Estimated by a model fitted to DFT

crystal	symmetry	case	theory	remark	result
cubic Sc2O3	Ia-3	Cu at a site normally held by Sc with an interstitial F atom as its nearest neighbour	estimated HSE06	shallow levels aren't counted	+1/0 ionization level above the VBM 0.49 eV
beta-Si3N4	P63/m	nearest-neighbour configuration of Ag on the Si sublattice and a vacant Si site	estimated HSE06	shallow levels aren't counted	ε(-5/-6) referenced to the valence band edge 3.8 eV
HfZrO4	Pc	first-neighbour pair formed by interstitial H and the Li-on-Zr substitution, an ordered alloy	ML-estimated HSE06	shallow levels aren't counted	ε(+1/0) referenced to the valence band edge 0.86 eV
anatase TiO2	-	Li_Ti substitutional defect paired with As occupying one O site at nearest-neighbour distance	surrogate HSE06	shallow levels aren't counted	ε(-1/-2) − E_V 2.93 eV
diamond cubic Si	Fd-3m	Pt occupying one Si site next to an extra Mn atom between lattice sites	ML-predicted HSE06	shallow levels aren't counted	ε(+2/+1) above the valence band maximum 0.04 eV
cubic Y2O3	-	substitutional Li on the Y site next to Zn on the Y sublattice	estimated HSE06	shallow levels aren't counted	-1/-2 thermodynamic level (from VBM) 1.79 eV
B3 AlAs	-	empty Al lattice site next to one W atom in place of a host Al atom	ML-HSE06	shallow levels aren't counted	E(+1/0) − E_VBM 0.45 eV
2H-AlN	-	Re on Al's site next to interstitial O	ML-estimated HSE06	shallow levels aren't counted	ε(+2/+1) referenced to the valence band edge 1.42 eV